{"compound": "BaCa2Cu2P12Si9Zn", "space_group": "P-1, No. 2", "method": "ML-DFT-HSE06", "estimated E_gap [eV]": 1.36}
{"compound": "AsGa3P2", "space_group": "P63mc, No. 186", "method": "ML-DFT-r2SCAN", "K_0 [GPa]": 82}